# Learned estimates of DFT results for known or invented materials (not simulated directly)

[ML-DFT-r2SCAN] Zr28Al6C9O7 in No. 191: shear modulus = 103 GPa